{"compound": "CuBiSe2", "space_group": "Pnma", "system": "Bi on Cu's site", "method": "ML-hybrid DFT (HSE06)", "remark": "further charges may be stable", "E(1+/0) - E_VBM [eV]": 1.02}
{"compound": "Mg3ZnSe4", "space_group": "Pmn21, #31", "system": "(010) slab, from the bulk band edges", "method": "ML-hybrid DFT (HSE06)", "ionization energy [eV]": 6.88}
{"compound": "Mg4SiGe3O12", "space_group": "Fdd2, #43", "system": "(010) slab", "method": "an ML model of the study of adsorption in HSE06 (starting from r2SCAN+rVV10's structures)", "HSE06 ΔE_ads(H) [eV]": 0.10}
{"compound": "Ni2ZnGeSe4", "space_group": "I-42m", "method": "ML-DFT (r2SCAN)", "B0 [GPa]": 71}
{"compound": "Gd2Ba", "space_group": "I4/mmm, #139", "system": "(102) slab", "method": "ML-r2SCAN+rVV10", "workfunction [eV]": 2.84}
{"compound": "Hf", "space_group": "P63/mmc", "system": "dilute Y solute", "method": "ML-DFT (r2SCAN)", "enthalpy of solution from the pure element [eV]": 0.64}
{"compound": "Sc2TiO5", "space_group": "Pnma, #62", "method": "ML-TASK", "estimated band gap [eV]": 3.98}
{"compound": "La2Cd5In5", "space_group": "C2/m, #12", "method": "ML-DFT (r2SCAN)", "B0 [GPa]": 56}